Task: estimate the ML-DFT (r2SCAN) result for Na<sub>4</sub>Mg(NH<sub>2</sub>)<sub>6</sub> (R-3m, No. 166).
Answer: average LO phonon energy 47 meV

Task: estimate the ML-r2SCAN+rVV10 shifted to the HSE06 gap result for Cs<sub>2</sub>AuCl<sub>5</sub> (I4mm, No. 107).
Answer: n(E ⊥ c) at 589 nm 2.0

Q: What does ML-DFT (r2SCAN) give for LaAcO<sub>2</sub>Se (I4mm, No. 107)?
A: The largest gap in the phonon spectrum is 32 1/cm.

Q: What does ML-r2SCAN+rVV10 shifted to the HSE06 gap give for K<sub>2</sub>MgCl<sub>4</sub> (Pnma, No. 62)?
A: The direct-transition absorption coefficient α(589 nm) is 0 per μm.